ML estimates for real and hypothetical materials (not calculations).

* Ti2N2O (P-3m1), (01-12) slab, from the bulk band edges: ML-HSE06 ionization energy 5.50 eV
* Rb2ZnBr4 (Pnma), (001) surface, from the bulk band edges: ML-HSE06 ionization energy 6.75 eV
* barium zirconium selenide (Ba4Zr3Se10) (I4/mmm), (100) slab, from the bulk band edges: ML-r2SCAN+rVV10 ionization energy 4.78 eV
* BeIn2SiS4 (P-1), (001) slab, from the bulk band edges: ML-r2SCAN ionization energy 4.90 eV
* tantalum zinc phosphide (TaZn2P3) (Cmc21), (010) slab, from the bulk band edges: ML-HSE06 ionization energy 5.54 eV
* molybdenum oxide (MoO3) (P4/nmm), (112) slab, from the bulk band edges: ML-r2SCAN ionization energy 8.16 eV
* CsBa2NpO5 (Immm), (110) surface, from the bulk band edges: ML-HSE06 ionization energy 3.28 eV
* AgOCN (P21/m), (001) surface, from the bulk band edges: ML-HSE06 ionization energy 7.08 eV
* cerium thorium tin iodide (CeThSn2I12) (Cc), (021) slab, from the bulk band edges: ML-r2SCAN+rVV10 ionization energy 6.22 eV
* ordered Na0.125Li1.875O (F-43m), (100) slab, from the bulk band edges: ML-r2SCAN ionization energy 3.98 eV
* Ca2InGa4PO12 (P21/m), (010) slab, from the bulk band edges: ML-r2SCAN ionization energy 7.02 eV
* LiInP2O7 (P21), (001) surface, from the bulk band edges: ML-HSE06 ionization energy 9.43 eV